Sc6CuMg3 [P21/m, no. 11] | ML-DFT (r2SCAN) | plasma energy: 1.68 eV
Sr2Ca2MgCd2Te7 [P-43m, no. 215] | ML-r²SCAN+rVV10 | shear modulus: 8.0 GPa
face-centered tetragonal indium, Te as a dilute alloying solute | ML-DFT (r2SCAN) | heat of solution with respect to the pure elemental solute: 0.04 eV
YRhMg [Pnma, no. 62] | ML-DFT (r2SCAN) | formation energy from the elements: -0.66 eV atom⁻¹
RbGaO2 [Pbca, no. 61] | ML-hybrid DFT (HSE06) | estimated VBM–CBM gap: 4.84 eV
GaP0.1875Sb0.8125/gallium antimonide, coherently strained to (110)-oriented GaP | ML-HSE06+SOC (remark: this method failed a lab check) | VBM of the first layer relative to the second layer: -0.18 eV
amorphous 79SiO2-21BaO (mol%) | ML-DFT (r2SCAN) (remark: a learned potential made the glass) | DC dielectric constant: 6.52
C26H22N4O10Zn2 [P-1, no. 2] | ML-r²SCAN+rVV10 | formation energy from the elements: -0.40 eV atom⁻¹
NiFeO(PO4) [Pnma, no. 62], (010) slab, from the bulk band edges | ML-r²SCAN+U | ionisation energy: 7.02 eV
potassium aluminum molybdate [P-3m1, no. 164] | ML-hybrid DFT (HSE06) | high-frequency dielectric constant: 2.81
Li2Cu3 [I4/mmm, no. 139] | ML-r²SCAN+rVV10 | shear modulus: 30.0 GPa
β-Al0.75In0.5Ga0.75O3/β-Al0.25Ga1.75O3, coherently strained to (010)-oriented β-Al0.75In0.25GaO3 | an ML model of a dielectric-dependent hybrid+SOC (remark: this method failed a lab check) | VBM of the first layer relative to the second layer: 0.02 eV